Formula, Space group, Functional, Valence-band hole effective mass [m_0]
Cd2HgAsI3, Pm, ML-r2SCAN+rVV10, 0.50
C14H17BrN2, "P-4, no. 81", ML-r2SCAN+rVV10, 11.8
TlBr2F, C2/m, ML-r2SCAN+rVV10, 1.94
ScHfC2N5, "P2_1/m, no. 11", ML-r2SCAN+rVV10, 1.19
IrAg3F7, "Cm, no. 8", ML-DFT-r2SCAN, 6.0
AgGaCd3Ge10Te15, "Pmmn, no. 59", ML-DFT-r2SCAN, 0.267
Cd2Na7Cs2Br4Cl9, "P1, no. 1", ML-r2SCAN+rVV10, 6.1
C10H10Br2GdN6O2, P-1, ML-r2SCAN+rVV10, 8.1
Tl2Cu2ThSe4, C2/m, ML-r2SCAN+rVV10, 1.09
VPO5, "Pmmn, no. 59", ML-DFT-r2SCAN, 2.98
InKBr4, "Pnna, no. 52", ML-r2SCAN+rVV10, 4.3
PbMg8Ge7As12P4, "P1, no. 1", ML-DFT-r2SCAN, 0.54
NiCrO4·H2O, "C2/c, no. 15", ML-r2SCAN+U, 2.96
Mo3N2Cl11, "P4_12_12, no. 92", ML-r2SCAN+U+rVV10, 16.9
ZrNBr, "Pmmn, no. 59", ML-r2SCAN+rVV10, 0.64
CdMg2K3F9, "P-3m1, no. 164", ML-DFT-r2SCAN, 4.5